Estimates for ideal, clean interfaces

According to estimated r²SCAN+rVV10, Im-3m V(110) on Pnma SrCaGe(001) (remark: this method failed a lab check: work of separation) has a work of separation of 1.97 J/m².

According to estimated r²SCAN+rVV10, Pm-3m Ti3InN(110) on Pm-3m VRh3(110) has a work of separation of 5.5 J/m².

According to estimated r²SCAN+rVV10, TbMg(110) deposited on TiAl3(112) has a work of separation of 2.08 J/m².

At the estimated r²SCAN+rVV10 level, the interface between Co(0001) and N-terminated tungsten carbide-structured TaN(10−12) (remark: this method has passed no lab check, and failed one on pairs that react) shows a work of separation of 2.76 J/m².

According to estimated r²SCAN+rVV10, PrHg(110) deposited on NbB(001) has a work of separation of 2.62 J/m².

At the estimated r²SCAN+rVV10 level, the interface between Li(110) and Nb2C(01−12) (remark: this method has passed no lab check, and failed one on pairs that react) shows a work of separation of 1.96 J/m².

At the estimated r²SCAN+rVV10 level, TaRu(111) deposited on PrPt2(100) shows a work of separation of 4.18 J/m².

At the estimated r²SCAN+rVV10 level, Ba2NF(01-12) deposited on InGaO3(0001) shows a work of separation of 1.09 J/m².